{"compound": "Mg3VAg3P2O12", "space_group": "P21, no. 4", "method": "ML-DFT-r2SCAN", "remark": "without LO-TO splitting", "maximum zone-center phonon frequency (no LO-TO splitting) [cm-1]": 1082}
{"compound": "Ge9Te4S16", "space_group": "I-4, no. 82", "method": "ML-DFT-r2SCAN", "remark": "without LO-TO splitting", "maximum zone-center phonon frequency (no LO-TO splitting) [cm-1]": 412}
{"compound": "V4Pb8W4N3O21", "space_group": "Pm, no. 6", "method": "ML-r2SCAN+U", "remark": "without LO-TO splitting", "maximum zone-center phonon frequency (no LO-TO splitting) [cm-1]": 966}
{"compound": "pyrochlore Lu2Ru2O7", "method": "ML-DFT-r2SCAN", "remark": "without LO-TO splitting", "maximum zone-center phonon frequency (no LO-TO splitting) [cm-1]": 727}
{"compound": "CsPbVSe4", "space_group": "Pnma, no. 62", "method": "ML-r2SCAN+rVV10", "remark": "without LO-TO splitting", "maximum zone-center phonon frequency (no LO-TO splitting) [cm-1]": 396}
{"compound": "MgFeAs2O7", "space_group": "P-1", "method": "ML-r2SCAN+U", "remark": "without LO-TO splitting", "maximum zone-center phonon frequency (no LO-TO splitting) [cm-1]": 916}
{"compound": "Ta3Ge2C2", "space_group": "P63/mmc, no. 194", "method": "ML-DFT-r2SCAN", "remark": "without LO-TO splitting", "maximum zone-center phonon frequency (no LO-TO splitting) [cm-1]": 689}
{"compound": "Mn2Co", "space_group": "I4/mcm, no. 140", "method": "ML-DFT-r2SCAN", "remark": "without LO-TO splitting", "maximum zone-center phonon frequency (no LO-TO splitting) [cm-1]": 296}